MgNi6Ti5 (space group Immm) by ML-r2SCAN meta-GGA -> elastic stiffness constant C12 121 GPa